Task: estimate the ML-r2SCAN+rVV10 result for Re(0001) on BiOCl(001) (matlockite structure) (remark: this method failed a lab check).
Answer: separation work 0.56 J/m²